The following values are all machine-learning estimates of the named functional's results, rather than calculations or measurements. Some random noise has been added.

For a system consisting of Si_Al–Bi_N in wurtzite aluminium nitride, the surrogate HSE06 association energy for neutral pair from neutral constituents (positive means attraction) is 0.46 eV.
The table lists the surrogate HSE06 E_b (neutral pair from neutral constituents, energy released on pairing) for C in an interstitial position complexed with Zr in an interstitial position in rutile SnO2 (P42/mnm) as 2.0 eV.
The surrogate HSE06 neutral-interstitial binding energy for one copper atom in an interstitial position held at a dopant-vacancy complex of composition S3V in diamond-cubic Ge (Fd-3m) is about 2.3 eV.
Here the Eb (neutral defects, energy released on pairing) for a S-on-C substitution next to an Ag-on-Si substitution in 4H-SiC (P63mc, hexagonal) is given by surrogate HSE06 as 3.8 eV.
Using surrogate r²SCAN+rVV10, we find that the relaxed adhesion energy (work per area to split the interface, minimized over which surface keeps the impurity) for the Ag (111)/Mo-terminated Mo3Si (001) (A15 structure) interface with sulfur at a coverage of 0.30 ML (remark: this method has passed no lab check, and failed one on pairs that react) is 0.9 J/m².
For the relaxed separation work (lower of the values for leaving the impurity on the film or on the substrate) for an overlayer of Ti (0001) on Sr-terminated SrHfO3 (010) (orthorhombic perovskite structure) with hydrogen at a dose of 3.0e14 cm^-2 at the buried interface (remark: not checked against measurements), the surrogate r²SCAN value is 1.6 J/m².
Method: surrogate r²SCAN; property: segregation energy per atom (most stable interface position minus a position inside the semiconductor); structure: the Ge_Si substitutional defect at the a-In0.8Nb0.2O1.7/Si (001) interface (remark: an idealized interface; a learned potential made the glass); value: about 0.00 eV.
Modelling interstitial N next to interstitial Ti in beta-Si3N4 (P63/m) with surrogate HSE06, one finds that the association energy (neutral defects, > 0 is attractive) is about 5.5 eV.
The association energy for neutral pair from neutral constituents (isolated defects minus complex) for interstitial chlorine next to substitutional oxygen in cubic diamond (carbon), according to surrogate HSE06, is about 7.66 eV.
Checked the surrogate r²SCAN+rVV10 work of separation (relaxed, with the impurity staying on whichever surface gives the lower energy) for Pt (111) deposited over 0.50 ML of hydrogen on Ni2B (101) (CuAl2 structure) (remark: this method has passed no lab check, and failed one on pairs that react) and got about 3.5 J/m².
What does surrogate r²SCAN give for the relaxed film-substrate work of separation of Sn (100) bonded to Ti-terminated Ti3SiC2 (0001) (312 MAX structure) with 0.60 ML of fluorine in between (remark: not checked against measurements)? about 1.00 J/m².
Question: For the Hfᵢ–Bi(Si) center in Si, what is the Eb (neutral pair from neutral constituents, positive if bound) in surrogate HSE06? Answer: about 0.3 eV.
Turning to the palladium interstitial at the LaSi2/SiGe (110) interface (remark: an idealized interface), the surrogate r²SCAN interfacial segregation energy (energy at the preferred interface site, taking the semiconductor interior as zero) amounts to -1.9 eV.
